# Machine-learning estimates for real and hypothetical materials

Q: What does ML-r²SCAN give for SrLa4Si3O13 (space group P6_3, No. 173)?
A: The static permittivity is 15.8.

Task: estimate the ML-r2SCAN+rVV10 result for the P4/mmm FePt(101)/F-43m InP(110) interface (remark: this method failed a lab check).
Answer: work of separation 2.07 J/m²

Task: estimate the ML-r²SCAN result for La5Ta22AsPd2Ru8 (space group Fmmm, No. 69).
Answer: plasma frequency 2.55 eV

Task: estimate the ML-r²SCAN result for YSn2Fe9 (space group R-3m, No. 166).
Answer: estimated band gap 0.00 eV